Predictions of a model fitted to DFT.

Crystal & Functional & Remark & Result \\
\hline
In0.625Ga0.375As0.6875P0.3125/In0.5Al0.5As on GaAs(001) & ML-HSE06 + spin-orbit coupling & this method failed a lab check & Ec(In₀.₅Al₀.₅As) - Ec(In₀.₆₂₅Ga₀.₃₇₅As₀.₆₈₇₅P₀.₃₁₂₅) 0.4 eV \\
junction between MgS₁₋ₓSeₓ (x = 0.4375) and AlP₁₋ₓSbₓ (x = 0.5625), coherently strained to (001)-oriented InP & ML-HSE06 + spin-orbit coupling & this method failed a lab check & Ec(AlP₀.₄₃₇₅Sb₀.₅₆₂₅) - Ec(MgS₀.₅₆₂₅Se₀.₄₃₇₅) -0.2 eV \\
Si0.09375Ge0.90625/In0.5Al0.5As0.5P0.5 on In0.9375Ga0.0625P(001) & ML-HSE06 + spin-orbit coupling & this method failed a lab check & Ec(In₀.₅Al₀.₅As₀.₅P₀.₅) - Ec(Si₀.₀₉₃₇₅Ge₀.₉₀₆₂₅) 0.5 eV \\
junction between GaP and InAs₁₋ₓPₓ (x = 0.5), coherently strained to (001)-oriented InP & ML-HSE06 + spin-orbit coupling & this method failed a lab check & Ec(InAs₀.₅P₀.₅) - Ec(GaP) -0.2 eV \\